Within ML-RPBE, Pd3Sc (111) (Pm-3m) is found to have an energy of hydrogen adsorption with the revised Perdew–Burke–Ernzerhof (RPBE) functional of -0.6 eV. Within ML-RPBE, the (010) surface of ZrTa5C5 (C2/m) is found to have an energy of nitrogen adsorption with the revised Perdew–Burke–Ernzerhof (RPBE) functional of -1.7 eV. Re2Si6Ti (0001) (P6222) was studied in an ML model of the study of adsorption in HSE06+D4 (starting from r2SCAN's structures), where its ΔE_H* (HSE06+D4) equals -0.5 eV. Within ML-RPBE, Cr2NbRh3 (103) (P4/mmm) is found to have an energy of nitrogen adsorption with the revised Perdew–Burke–Ernzerhof (RPBE) functional of -1.3 eV. The (010) surface of Sc5Zr4N10 (C2/m) was studied in ML-BEEF-vdW, on RPBE's structures, where its O adsorption energy (BEEF-vdW) equals -0.3 eV. Within an ML model of the study of adsorption in HSE06+D4 (starting from r2SCAN's structures), HfO6Po2 (010) (P21/c) is found to have a ΔE_H* (HSE06+D4) of 0.1 eV. Within an ML model of the study of adsorption in HSE06+D4 (starting from r2SCAN's structures), K6OS7Sb2 (111) (Cmc21) is found to have a ΔE_H* (HSE06+D4) of -0.1 eV. AlIn2P3 (101) (Imm2) was studied in ML-RPBE, where its energy of hydrogen adsorption with the revised Perdew–Burke–Ernzerhof (RPBE) functional equals 0.2 eV. Within ML-RPBE, Mo5Ta2 (10-14) (R-3m) is found to have a RPBE-calculated adsorption energy E_ads for NH2 of -0.9 eV. C3N4OZr8 (012) (P21) was studied in ML-RPBE, where its RPBE-calculated adsorption energy E_ads for CO equals -1.0 eV. Within ML-RPBE, Al3Gd2Ge4 (101) (Cmce) is found to have an energy of hydrogen adsorption with the revised Perdew–Burke–Ernzerhof (RPBE) functional of -0.3 eV. Within an ML model of the study of adsorption in HSE06+D4 (starting from r2SCAN's structures), the (130) surface of MnPt2Si (Cmcm) is found to have a CO adsorption energy (HSE06+D4) of -1.3 eV.